Machine-learning estimates, not calculations

ML-estimated hybrid DFT (HSE06) run on zinc-blende GaAs (space group F-43m), Al on Ga's site next to Se on As's site finished: binding energy (positive if they attract) (Al_Ga(0) + Se_As(+1) → Al_Ga–Se_As(+1)) = 0.03 eV
ML-hybrid DFT (HSE06) run on rutile GeO2, complex formed by a substitutional Sb impurity at the Ge site and a vanadium interstitial finished: binding energy (positive if they attract) (Sb_Ge(+1) + vanadium_i(+1) → Sb_Ge–vanadium_i(+2)) = -0.19 eV